Properties predicted by machine learning for known or invented materials.

We ran ML-r²SCAN on a-Si$_{0.51}$La$_{0.49}$O$_{x}$ (remark: a learned potential made the glass) and found that its formation energy is -3.36 eV/atom.
When the neutral Sc vacancy in FeScN$_{4}$ [Pbam, #55] (Sc-rich growth conditions) is calculated with ML-r²SCAN, the formation energy is 6.15 eV.
We ran ML-r²SCAN on lithium borohydride (LiBH$_{4}$) [P4$_{2}$/m, #84] (for T = 300 K) and found that its isotopically pure lattice thermal conductivity is 2.36 W/(m K).
We ran ML-r²SCAN+rVV10 on C14I9AlN2O10 [P-1] and found that its predicted band gap is 1.35 eV.
We ran ML-r²SCAN on a solid solution of lithium in ruthenium at a temperature of 400 K and found that its free energy of segregation to grain boundaries is -0.53 eV.
When a film of RbHoS$_{2}$(10$\bar{1}$4) (R$\bar{3}$m) on Sr$_{3}$P$_{4}$(100) (Fdd2), coincidence cell 3 is calculated with ML-r²SCAN+rVV10 (remark: this method failed a lab check), the work of separation is 0.64 J/m².
We ran ML-HSE06 with spin–orbit coupling on an Al$_{0.3125}$Ga$_{0.6875}$Sb/In$_{0.75}$Al$_{0.125}$Ga$_{0.125}$As heterostructure, pseudomorphic on InP(001) (remark: this method failed a lab check) and found that its electron barrier from the first layer into the second is -0.91 eV.
We ran ML-r²SCAN on amorphous silicon lanthanum oxynitride (Si$_{0.71}$La$_{0.29}$O$_{1.491}$N$_{0.243}$) (remark: a learned potential made the glass) and found that its formation energy is -2.87 eV/atom.
We ran ML-r²SCAN on the SrZnF$_{4}$ (111) surface [P4/mmm, #123] (from the bulk band edges) and found that its ionization potential is 8.01 eV.
When Nd2Al4O9 [P21/c] is calculated with ML-r²SCAN, the shear modulus is 65 GPa.
We ran ML-r²SCAN on the (100) surface of Ir5Al6 [Immm] and found that its adsorption energy of H by r2SCAN is -0.71 eV.
When a β-AlGaO$_{3}$/β-Al$_{0.5}$In$_{0.25}$Ga$_{1.25}$O$_{3}$ heterostructure, pseudomorphic on β-Al$_{0.5}$Ga$_{1.5}$O$_{3}$(010) is calculated with an ML model of a dielectric-dependent hybrid with spin–orbit coupling (remark: this method failed a lab check), the electron barrier from the first layer into the second is -0.92 eV.
When Se in Ni at 700 K is calculated with ML-r²SCAN, the free energy of segregation to grain boundaries is -0.89 eV.
When FeNbMn6 [I4mm] is calculated with ML-r²SCAN, the predicted band gap is 0.00 eV.
When La$_{2}$SiO$_{5}$(100) (X1 oxyorthosilicate structure) with a Cu$_{3}$Au(111) overlayer is calculated with ML-r²SCAN+rVV10 with HSE06 band edges, the electron barrier is 3.01 eV.
When the SbI$_{4}$ (511) surface [Fd$\bar{3}$m, #227] is calculated with ML-r²SCAN+rVV10, the surface energy is 0.12 J/m2.
We ran ML-r²SCAN on the amorphous SiO$_{2}$/HfO$_{2}$ interface modified by an oxide layer of 75 at.% Gd and 25 at.% Sc on a cation basis (remark: a learned potential made the glass; this method failed a lab check; the HfO2 is largely crystalline) and found that its threshold shift is -0.380 V.
We ran ML-r²SCAN+U on FeMnAs$_{4}$O$_{12}$ [C2, #5] and found that its predicted band gap is 2.20 eV.
When a-Ta$_{0.51}$Ti$_{0.29}$Hf$_{0.2}$O$_{x}$ is calculated with ML-r²SCAN (remark: a learned potential made the glass), the static dielectric constant is 20.8.
We ran ML-r²SCAN+rVV10 on a-Sn$_{0.8}$B$_{0.16}$Zn$_{0.04}$O$_{x}$ (remark: a learned potential made the glass) and found that its density is 6.07 g/cm³.
We ran ML-r²SCAN+U on FeLiSb$_{2}$O$_{7}$ [C222$_{1}$, #20] and found that its shear modulus is 90 GPa.
When Ca$_{4}$Al$_{2}$Cr$_{3}$Si$_{3}$Ag$_{8}$ [P$\bar{4}$m2, #115] is calculated with ML-r²SCAN, the predicted band gap is 0.00 eV.
When CuLa$_{2}$SbS$_{5}$ [Pnma, #62] is calculated with ML-r²SCAN, the electronic permittivity by r2SCAN is 10.3.
When amorphous Al30Sb30Te40 is calculated with ML-r²SCAN+rVV10 (remark: a learned potential made the glass), the formation energy is -0.22 eV/atom.
We ran ML-r²SCAN with HSE06's shift on a-Te$_{0.44}$Sb$_{0.27}$In$_{0.15}$Ge$_{0.14}$ (remark: a learned potential made the glass; this method failed a lab check) and found that its predicted Tauc gap is 0.37 eV.
When MgGeN$_{2}$(100) (Pna2$_{1}$) on a SrMg$_{2}$Bi$_{2}$(10$\bar{1}$1) (P$\bar{3}$m1) substrate is calculated with ML-r²SCAN+rVV10 with HSE06 band edges, the valence offset (film less substrate) is -2.46 eV.
We ran ML-r²SCAN with HSE06 band edges on F on O's site in In7SiIrO8 [F-43m] (in the growth that favours it most) (remark: further charges may be stable) and found that its formation energy with Fermi level in mid gap is -0.47 eV.
We ran ML-r²SCAN on amorphous indium tin oxide (Sn/(In+Sn) = 0.49) (remark: a learned potential made the glass) and found that its static dielectric constant is 15.5.
When arsenic(III) oxide (As$_{2}$O$_{3}$) [C2/m, #12] is calculated with ML-r²SCAN and r²SCAN+rVV10, the electronic permittivity is 4.21.
We ran ML-r²SCAN with HSE06 band edges on a S-on-Ca antisite defect in CdCa$_{3}$S$_{4}$ [P4/mmm, #123] (remark: further charges may be stable) and found that its transition level above valence band (0/-1) is 1.54 eV.
When CuZrO3 [P21/m] is calculated with ML-HSE06, the predicted band gap is 3.47 eV.
When the W$_{5}$Si$_{3}$/ZnO(10$\bar{1}$0) contact is calculated with ML-r²SCAN, the interface energy is 1.36 J/m².